compound, space group, functional, cohesion energy [eV per atom]
Ru3CrNb4, "P4/mmm, #123", ML-DFT-r2SCAN, 6.21
Hg4NiCu3Mg4Te12, "C2/m, #12", ML-r²SCAN+rVV10, 2.73
AuW2, "P4/nmm, #129", ML-DFT-r2SCAN, 6.35
Cu2Ra5O8, "I4/mmm, #139", ML-r²SCAN+rVV10, 4.79
Ba2Zn2Cu4Si2Se8S3, C2/c, ML-r²SCAN+rVV10, 4.00
Ir2CaSi2, "Cmmm, #65", ML-DFT-r2SCAN, 6.09
Zn3Te2, P-421m, ML-r²SCAN+rVV10, 2.24
ThNbNaS, "P63mc, #186", ML-r²SCAN+rVV10, 5.18
Al6Re3Sc, "P6322, #182", ML-DFT-r2SCAN, 5.25
La2Gd6Tl3In3Au4, R3, ML-DFT-r2SCAN, 3.98
AlZn5Ge, "P4/mmm, #123", ML-DFT-r2SCAN, 2.04
Sn3Au8Ca3, "C2/m, #12", ML-DFT-r2SCAN, 3.64
CaB6Te5S12, Pmma, ML-DFT-r2SCAN, 4.12
AgZnMg2, "Fm-3m, #225", ML-DFT-r2SCAN, 2.03
Zr6ZnAg5, P2/m, ML-DFT-r2SCAN, 4.22
Nb5MoSnTe, Pmm2, ML-r²SCAN+rVV10, 5.93
Ca2VZn2Si2Pt3, "P6322, #182", ML-DFT-r2SCAN, 4.60
CrAuPt2, Fmm2, ML-DFT-r2SCAN, 4.79
BiRb3Cl6, "P42/m, #84", ML-r²SCAN+rVV10, 3.25
AuSr4Br5, "C2/m, #12", ML-r²SCAN+rVV10, 3.79
CoCaSi2, "P21/m, #11", ML-DFT-r2SCAN, 4.55
PbPdNb12Si4C6, "P-6, #174", ML-DFT-r2SCAN, 6.76
Ti4BaTe8, "R-3m, #166", ML-r²SCAN+rVV10, 4.17
Mg6Ga3Si22, Cmmm, ML-DFT-r2SCAN, 3.85